Estimates for ideal, clean interfaces

With estimated r2SCAN+rVV10, we obtain for Pm-3m SrTl(111) on Im-3m Li(111) an interface separation energy of 1.33 J/m².
With estimated r2SCAN+rVV10, we obtain for tetragonal Mo2N(100) on body-centered cubic K(110) an interface separation energy of 0.87 J/m².